Crystal; Space group; System; Method; Ionization potential [eV]
H3PO4; Pnma; (210) surface; ML-r²SCAN; 8.27